Estimated by a model fitted to DFT

Calculations on the La_Sn–N_O complex in rutile SnO2 with ML-predicted HSE06 hybrid DFT yield a binding energy of the complex for neutral pair from neutral constituents (positive = bound) of 0.5 eV.